Estimates, from a fitted model

Columns: ML-estimated average volume per atom [Å³]; ML-estimated compression modulus [GPa]; ML-estimated Debye θ [K]
Y$_{3}$Fe$_{4}$Au$_{3}$ = 18.4, 106, 238
LiInSi = 20, 54, 389
K4MgCd3Cl12 = 26, 26.0, 222
CsErCl3 = 31, 23.9, 170
YbH$_{6}$C$_{6}$SFO$_{8}$ = 10.9, 22.5, 313
ErSCl0.8Br0.2O4 = 16.4, 52, 305
K$_{2}$Cu$_{2}$Ge$_{4}$S$_{11}$ = 24, 24.4, 236
In2H12C6S3F6 (space group P21/c) = 12.4, 10.4, 203
CaBePNaO$_{5}$ = 10.9, 94, 613
KBa$_{4}$(BP$_{2}$)$_{3}$ = 27, 31.1, 232
YP3Pt2O11 = 13.2, 76, 361
TmV$_{3}$In$_{7}$ = 20, 84, 276
Ba$_{2}$Cu$_{2}$Mn(SSe)$_{2}$ = 23, 55, 230
Rb$_{3}$V$_{3}$Bi$_{2}$O$_{12}$ (space group C2/c) = 17.2, 34.2, 240
Hf$_{1.04}$Mn$_{0.5194}$S$_{0.5406}$P$_{0.9}$ = 16.3, 132, 359
CsAl$_{3}$SiO$_{7}$ = 14.1, 81, 504
Ba$_{4}$CaTlCl$_{13}$ = 29, 29.8, 190
BaCu4Mn2 (space group R-3m) = 17.9, 60, 239
Rb2Hg2PdI8 = 40, 12.2, 96.2
H7C6SClN2 (space group P-1) = 11.3, 12.1, 268
ScB$_{3}$H$_{8}$F$_{6}$ = 10.7, 14.2, 303
Yb4ScAl8 = 21, 74, 341
Ca$_{3}$MgNb$_{2}$O$_{9}$ = 12.0, 144, 559
BaNa$_{3}$Al$_{3}$CrF$_{17}$ = 12.6, 54, 425